A fitted model's guesses

[ML-r2SCAN+U] cesium platinum iridium fluoride CsPtIrF6 (Imma): effective mass of a hole (m*h) = 2.17 m_0
[ML-r2SCAN+rVV10] BaNiRhCu (R3m), (11-23) surface: electron work function = 3.09 eV